BaSm2PtO5 (space group P4/mbm)
functional: ML-r²SCAN
formation enthalpy: -2.9 eV/atom

Sr2Ca2Mg2SiBAu12 (space group R-3m, rhombohedral)
functional: ML-r²SCAN
formation enthalpy: -0.6 eV/atom

Sc2MgNb (space group Cmmm, orthorhombic)
functional: ML-r²SCAN
formation enthalpy: 0.1 eV/atom

MoIrAl3 (space group C2221, orthorhombic)
functional: ML-r²SCAN
formation enthalpy: -0.6 eV/atom